Properties predicted by machine learning for possibly hypothetical materials.

1. hexagonal Tb(0001)/rhombohedral GaF₃(011̄2) interface: ML-r2SCAN+rVV10 with HSE06 band edges (remark: this method failed a lab check; 4f levels left out) electron barrier 0.67 eV
2. monoclinic HgCdO₂(111̄)/cubic InP(110): ML-r2SCAN+rVV10 with HSE06 band edges valence offset (film less substrate) -1.09 eV
3. BeAl2Se3S in P1, at 300 K: ML-r2SCAN isotopically pure lattice thermal conductivity 17.3 W/(m K)
4. Hf3V2Ga4 in C2/m: ML-HSE06 estimated band gap 0.00 eV
5. cubic Na₃SbO₃ in I4̄3m, antimony-site silicon: ML-HSE06 (remark: further charges may be stable) transition level above valence band (0/-1) 2.45 eV
6. trigonal RbK₂Gd(AsO₄)₂ in P3̄m1: ML-r2SCAN0 formation energy -2.23 eV/atom
7. rhombohedral Hf₃BN₅ in R3̄c: ML-r2SCAN hole mass 0.81 m_e
8. Mg3Rh4Pd2Te2Ge in P21/m: ML-r2SCAN bulk modulus 132 GPa
9. Hf8C2Se3 in C2/m: ML-r2SCAN resistivity at 300 K 75 μΩ cm
10. orthorhombic IrBeB₃ in Pmn2₁: ML-r2SCAN (remark: without LO-TO splitting) highest zone-center phonon 1018 cm-1
11. cubic TiVRhIn in F4̄3m, (111) surface: ML-r2SCAN ionization potential 4.00 eV
12. BaTeO3 in P41, O vacancy: ML-HSE06 (remark: further charges may be stable) transition level above valence band (+1/0) 2.23 eV